Properties predicted by machine learning for real and hypothetical materials (not first-principles results):

[ML-r2SCAN+rVV10] glassy Hf0.66Ti0.34O2 (remark: a learned potential made the glass): ρ = 7.7 g/cm3
[ML-r2SCAN+rVV10] glassy Zn0.59Hf0.28Mg0.13O1.28 (remark: a learned potential made the glass): ρ = 6.7 g/cm3
[ML-r2SCAN+rVV10] glassy P0.53Ti0.25Zn0.22O2.045 (remark: a learned potential made the glass): ρ = 3.3 g/cm3
[ML-r2SCAN+rVV10] glassy La0.84Hf0.16O1.58 (remark: a learned potential made the glass): ρ = 6.7 g/cm3
[ML-r2SCAN+rVV10] glassy Ta0.64Hf0.22Sn0.14O2.32 (remark: a learned potential made the glass): ρ = 7.8 g/cm3
[ML-r2SCAN+rVV10] amorphous Bi61Cu39 oxynitride with 50% N (remark: a learned potential made the glass): ρ = 7.4 g/cm3
[ML-r2SCAN+rVV10] amorphous La39Ti34Ga27 oxide (remark: a learned potential made the glass): ρ = 5.3 g/cm3
[ML-DFT (r2SCAN)] melt-quenched amorphous Ni0.81Si0.04B0.15 (remark: a learned potential made the glass): ρ = 8.4 g/cm3
[ML-r2SCAN+rVV10] amorphous B51Si49 oxynitride with 11% N (remark: a learned potential made the glass): ρ = 2.1 g/cm3
[ML-r2SCAN+rVV10] glassy Nb0.29Hf0.28Zr0.23Y0.2O2.045 (remark: a learned potential made the glass): ρ = 6.3 g/cm3
[ML-r2SCAN+rVV10] glassy Ga0.5In0.33Zn0.17O1.42 (remark: a learned potential made the glass): ρ = 5.9 g/cm3
[ML-r2SCAN+rVV10] glassy Si0.44Ca0.41Al0.15O1.515 (remark: a learned potential made the glass): ρ = 2.8 g/cm3
[ML-r2SCAN+rVV10] glassy As0.04Te0.28S0.68 (remark: a learned potential made the glass): ρ = 3.4 g/cm3
[ML-r2SCAN+rVV10] glassy Hf0.39Zr0.37Bi0.24O1.88 (remark: a learned potential made the glass): ρ = 7.8 g/cm3
[ML-DFT (r2SCAN)] melt-quenched amorphous Co0.59Ni0.27Ta0.14 (remark: a learned potential made the glass): ρ = 10.7 g/cm3
[ML-r2SCAN+rVV10] amorphous Si55B21Na20Ti4 oxide (remark: a learned potential made the glass): ρ = 2.3 g/cm3
[ML-r2SCAN+rVV10] glassy Ge0.72W0.16Ti0.06Bi0.06O2.13 (remark: a learned potential made the glass): ρ = 4.3 g/cm3
[ML-r2SCAN+rVV10] glassy B0.68Si0.18Ta0.14O1.73 (remark: a learned potential made the glass): ρ = 3.0 g/cm3
[ML-r2SCAN+rVV10] amorphous Na90Ge10 oxynitride with 50% N (remark: a learned potential made the glass): ρ = 3.0 g/cm3
[ML-DFT (r2SCAN)] melt-quenched amorphous Ca0.76Zr0.24 (remark: a learned potential made the glass): ρ = 2.3 g/cm3
[ML-r2SCAN+rVV10] glassy tin silicon oxynitride (Si/(Sn+Si) = 0.42, N/(N+O) = 0.43) (remark: a learned potential made the glass): ρ = 5.1 g/cm3
[ML-DFT (r2SCAN)] melt-quenched amorphous Co0.7Ta0.13W0.1Zr0.07 (remark: a learned potential made the glass): ρ = 11.5 g/cm3
[ML-DFT (r2SCAN)] melt-quenched amorphous Ni0.47Fe0.44Hf0.09 (remark: a learned potential made the glass): ρ = 9.3 g/cm3
[ML-DFT (r2SCAN)] melt-quenched amorphous Al0.43Ir0.27Co0.22Hf0.08 (remark: a learned potential made the glass): ρ = 10.5 g/cm3